Estimates from a network trained on simulations:

formula; symmetry; theory; result
Ba2TaN3; C2/c, #15; ML-r²SCAN; average linear thermal expansion coefficient at 300 K 10.3 ×10⁻⁶ K⁻¹
LaAuO3; Pba2; ML-r²SCAN, quasi-harmonic to first order; mean linear thermal expansion coefficient at 300 K from r2SCAN 7.4 ×10⁻⁶ K⁻¹
ZrTi2As; Cmmm, #65; ML-r²SCAN, quasi-harmonic to first order; mean linear thermal expansion coefficient at 300 K from r2SCAN 8.1 ×10⁻⁶ K⁻¹
Hf2TiBe6Sn3P12; I-4, #82; ML-r²SCAN, quasi-harmonic to first order; mean linear thermal expansion coefficient at 300 K from r2SCAN 4.8 ×10⁻⁶ K⁻¹
TbAl2; Fd-3m; ML-r²SCAN, quasi-harmonic to first order; mean linear thermal expansion coefficient at 300 K from r2SCAN 10.7 ×10⁻⁶ K⁻¹
KVP2S7; C2, #5; ML-r²SCAN; average linear thermal expansion coefficient at 300 K 21.2 ×10⁻⁶ K⁻¹
BaSi3HgSe6S2; P-1; ML-r²SCAN+rVV10; average linear thermal expansion coefficient at 300 K 15.9 ×10⁻⁶ K⁻¹
Sm7TiW4N16; Cm; ML-r²SCAN, quasi-harmonic to first order; mean linear thermal expansion coefficient at 300 K from r2SCAN 6.3 ×10⁻⁶ K⁻¹
Ni4Nb2O9; P-3c1, #165; ML-r²SCAN, quasi-harmonic to first order; mean linear thermal expansion coefficient at 300 K from r2SCAN 7.6 ×10⁻⁶ K⁻¹
EuSc2Se4; Pnma, #62; ML-r²SCAN+rVV10, quasi-harmonic to first order; mean linear thermal expansion coefficient at 300 K from r2SCAN 12.3 ×10⁻⁶ K⁻¹
TiMn6Ge6; P6/mmm, #191; ML-r²SCAN; average linear thermal expansion coefficient at 300 K 12.7 ×10⁻⁶ K⁻¹
Zr4TaN4; I4/m, #87; ML-r²SCAN, quasi-harmonic to first order; mean linear thermal expansion coefficient at 300 K from r2SCAN 5.9 ×10⁻⁶ K⁻¹